# Surrogate-model predictions for known or invented materials (not simulated directly)

We ran ML-r2SCAN meta-GGA on barium copper zinc oxide (Ba7Cu16ZnO24) (P1) and found that its shear modulus is 33.5 GPa.

When LiBaSbS3 (Pbam) is calculated with ML-r2SCAN meta-GGA, the shear modulus is 17.3 GPa.

We ran ML-r2SCAN meta-GGA on the Nb-Fe-Ru compound NbFe4Ru5 (R-3m) and found that its shear modulus is 109 GPa.

When radium ytterbium europium oxide (Ra4Yb3Eu9O16) (P-31m) is calculated with ML-r2SCAN meta-GGA, the shear modulus is 50 GPa.

When Zr9Ga2N6 (C2/m) is calculated with ML-r2SCAN meta-GGA, the shear modulus is 112 GPa.

When copper bismuth fluoride (CuBi2F8) (P21/c) is calculated with ML-r2SCAN meta-GGA, the shear modulus is 20.6 GPa.

When rhodium nickel germanide (Rh2NiGe) (P4) is calculated with ML-r2SCAN meta-GGA, the shear modulus is 80 GPa.

When Ni2Sb4SeS7 (C2/m) is calculated with ML-r2SCAN+rVV10, the shear modulus is 19.6 GPa.